Surrogate-model predictions

P63/mmc Ti (10-10)/I4/mmm Ca4As2O (001)
functional: ML-predicted r²SCAN+rVV10
remark: this method failed a lab check: work of separation
separation work: 1.91 J/m2

Fm-3m Ni (111)/R-3m Sr2NBr (0001)
functional: ML-predicted r²SCAN+rVV10
remark: this method failed a lab check: work of separation
separation work: 0.54 J/m2